Formula, Symmetry, Functional, Predicted least direct gap [eV]
FrNaCu2Se2, C2/m, ML-r2SCAN+rVV10, 1.63
Sc2MgTe4, Pnma, ML-HSE06, 1.46